Approximate values: calculated results with some random noise added.

For migration of the Sb_Si–V_Si pair in 4H-silicon carbide (P63mc, doubly negative, unpaired electrons: 1), approximate r2SCAN gives the energy barrier for migration in at least the [1 2 0] direction as about 2.59 eV.
For migration of the Mg_Sn–V_Sn pair in rutile tin dioxide (P42/mnm, net charge -6) (remark: r2SCAN's barrier changed by -0.51 eV from the smaller supercell to the larger, so it may not be converged in the cell's size; The guest and the vacancy have formal charges of one sign, so they may repel, and be kept together only by the definition; In r2SCAN a form with the empty site further from the guest, or the host further rearranged, lies up to 1.0 eV below the lowest compact form; In r2SCAN, at the lowest form, a mostly filled level lies 0.35 eV above the host's conduction edge, so with that method's gap the defect may not hold this charge there), the approximate r2SCAN 3D migration barrier is 2.2 eV.
At the approximate r2SCAN level, the migration barrier in the (0 0 1) plane for migration of the Mg interstitial in bulk 2H-tungsten disulfide (P63/mmc, doubly positive) is 1.19 eV.
For the 3D migration barrier of migration of the Cl_O–V_O pair in rutile tin dioxide (P42/mnm, triply positive), approximate r2SCAN yields 2.0 eV.
Our approximate r2SCAN estimate of the migration energy (E_m) parallel to [0 0 1] for Li migration by the interstitial mechanism in AlN (P63mc, wurtzite, charge +1) is 1.4 eV.
This section concerns migration of the Ge interstitial in ordered ferroelectric Hf0.5Zr0.5O2 (Pc, net charge +4), whose migration energy (E_m) parallel to [1 0 0] in approximate HSE06 is 2.5 eV.
In the approximate HSE06 description of migration of the Li interstitial in anatase titanium dioxide (I41/amd, singly positive), the 3D migration barrier is about 0.39 eV.
For Mn migration by the interstitial mechanism in YOF (R-3m, rhombohedral, charge +3, unpaired electrons: 4) (remark: r2SCAN's barrier changed by +0.32 eV from the smaller supercell to the larger, so it may not be converged in the cell's size; In r2SCAN a form with the displaced host atom further from the guest, or the host further rearranged, lies up to 0.4 eV below the lowest compact form; In r2SCAN the search met a form with two or more host atoms on other elements' sites, 2.9 eV under the path's top; The r2SCAN search in 96 sites also met a path whose top is at only about 2.0 eV; The lowest form's or the saddle's largest moves, in the smaller cell and then in HSE06, add up to over 0.8 Å, so HSE06's value is less sure), the migration barrier in the (0 0 1) plane at the approximate HSE06 level of theory is 2.5 eV.
For reference, the approximate HSE06 3D migration barrier for Sn migration by the interstitial mechanism in GaAs (F-43m, zinc-blende, charge +2) is 1.36 eV.
For reference, the approximate r2SCAN 3D migration barrier for migration of the Ag interstitial in 3C-silicon carbide (F-43m, singly positive) is about 1.26 eV.
Within approximate r2SCAN, the 3D migration barrier for migration of the P interstitial in ordered zinc-blende Si0.5Ge0.5 (F-43m, singly negative) comes to 0.4 eV.
Approximate r2SCAN 3D migration barrier for migration of the Br interstitial in zinc-blende gallium antimonide (F-43m, singly positive) (remark: The final single points moved r2SCAN's barrier by -0.14 eV, so it depends on the k-points, or on which electronic state a run finds): about 1.19 eV.
The approximate r2SCAN migration barrier in the (0 0 1) plane for Ar migration by the interstitial mechanism in La2O3 (P-3m1, hexagonal, charge 0) is 0.9 eV.
